compound  theory  remark  Young's modulus [GPa]
amorphous Zr68Ta19Ni13 oxide  ML-r2SCAN+rVV10  a learned potential made the glass  129